Estimates, from a fitted model

ML-estimated thermal conductivity κ [W/(m K)]
Ga2Zn2Te4Se: 2.8
RbHg4Sb3: 3.7
Ag2B3SbO8: 2.3
SiP2Ge: 13
FeGd6Sb2: 3.3
GaLi9S6: 3.5
GeNiAu [F-43m]: 20
Cs2TeSe3: 0.46